Estimated by a model fitted to DFT

compound & method & remark & result \\
\hline
tetragonal TaAs (103) deposited on orthorhombic Ir$_{3}$Si$_{4}$ (100) & estimated r²SCAN+rVV10 & - & interface separation energy 2.02 J/m2 \\
cubic AuZn (111) deposited on cubic Co$_{2}$FeAl (110) & estimated r²SCAN+rVV10 & - & interface separation energy 2.82 J/m2 \\
Tl(0001) on N-ended Ti3AlN(001) (antiperovskite structure) & estimated r²SCAN+rVV10 & this method has passed no lab check, and failed one on pairs that react & work of interfacial separation per unit area 1.23 J/m2 \\
cubic Pt (110) deposited on rhombohedral Fe$_{2}$O$_{3}$ (01$\bar{1}$2) & estimated r²SCAN+rVV10 & this method failed a lab check: work of separation & interface separation energy 1.97 J/m2 \\
hexagonal NiSb (10$\bar{1}$1) deposited on tetragonal Ba$_{2}$Nb$_{5}$O$_{9}$ (001) & estimated r²SCAN+rVV10 & - & interface separation energy 1.47 J/m2 \\
orthorhombic SrNbO$_{3}$ (010) deposited on cubic LaRh$_{2}$ (110) & estimated r²SCAN+rVV10 & - & interface separation energy 2.4 J/m2 \\
I4/mcm V5Si3(100) on P4/mmm Sr2Nb5O9(001) & estimated r²SCAN+rVV10 & - & interface separation energy 2.32 J/m2 \\
P-4m2 InGaSb2(112) [zincblende (110)] on Fm-3m Mg2Ge(110) & estimated r²SCAN+rVV10 & - & interface separation energy 1.39 J/m2 \\
tetragonal NbAs (103) deposited on orthorhombic SrCaGe (100) & estimated r²SCAN+rVV10 & this method failed a lab check: work of separation & interface separation energy 1.09 J/m2 \\
hexagonal Zn (0001) deposited on tetragonal SmSF (001) & estimated r²SCAN+rVV10 & this method failed a lab check: work of separation & interface separation energy 0.69 J/m2 \\
cubic TbHg (100) deposited on hexagonal Nd (0001) & estimated r²SCAN+rVV10 & - & interface separation energy 2.26 J/m2 \\
Pmmn Cu3Ge(100) on Pm-3m PrHg(110) & estimated r²SCAN+rVV10 & - & interface separation energy 2.21 J/m2 \\
Pm-3m BaZrO3(100) on P-3m1 La2O2Se(0001) & estimated r²SCAN+rVV10 & - & interface separation energy 1.22 J/m2 \\
tetragonal ZnGeP$_{2}$ (100) deposited on tetragonal BiOF (001) & estimated r²SCAN+rVV10 & - & interface separation energy 0.36 J/m2 \\
tetragonal In (110) deposited on cubic TiRe (110) & estimated r²SCAN+rVV10 & - & interface separation energy 2.93 J/m2 \\
Pm-3m ScRh3(100) on P-62m TaN(10-10) & estimated r²SCAN+rVV10 & - & interface separation energy 4.5 J/m2 \\
rhombohedral CdCl$_{2}$ (0001) deposited on hexagonal InGaO$_{3}$ (0001) & estimated r²SCAN+rVV10 & - & interface separation energy 0.23 J/m2 \\
hexagonal Mo$_{2}$GaC (0001) deposited on rhombohedral Th$_{3}$N$_{4}$ (0001) & estimated r²SCAN+rVV10 & this method failed a lab check: work of separation & interface separation energy 3.19 J/m2 \\
Fm-3m Co2FeAl(111) on P6/mmm CoSn(10-10) & estimated r²SCAN+rVV10 & - & interface separation energy 3.54 J/m2 \\
hexagonal Co (10$\bar{1}$0) deposited on cubic SrPd$_{2}$ (100) & estimated r²SCAN+rVV10 & - & interface separation energy 2.55 J/m2 \\
cubic Cu$_{2}$O (111) deposited on monoclinic MnPS$_{3}$ (001) & estimated r²SCAN+rVV10 & - & interface separation energy 0.63 J/m2 \\
tetragonal WSi$_{2}$ (001) deposited on orthorhombic Ni$_{2}$Si (001) & estimated r²SCAN+rVV10 & - & interface separation energy 3.79 J/m2 \\
cubic Li$_{3}$Sb (110) deposited on orthorhombic BeSiN$_{2}$ (010) & estimated r²SCAN+rVV10 & - & interface separation energy 1.28 J/m2 \\
cubic InTe (100) deposited on tetragonal Ta$_{4}$N$_{5}$ (001) & estimated r²SCAN+rVV10 & - & interface separation energy 1.36 J/m2 \\